Surrogate-model predictions

| compound | functional | remark | work of separation [J/m²] |
|---|---|---|---|
| tetragonal yttrium disilicide (103)/orthorhombic RuGa2(001) interface | ML-r2SCAN+rVV10 | this method failed a lab check: work of separation | 2.3 |
| tetragonal yttrium tetraboride (100)/tetragonal Y2BiO2(101) interface | ML-r2SCAN+rVV10 | - | 2.5 |
| hexagonal Y5Ge3(10-10)/orthorhombic platinum monogermanide (101) interface | ML-r2SCAN+rVV10 | - | 3.2 |
| Pbcn Mo2C(010) on Fm-3m RbI(110) | ML-r2SCAN+rVV10 | this method failed a lab check: work of separation | 0.8 |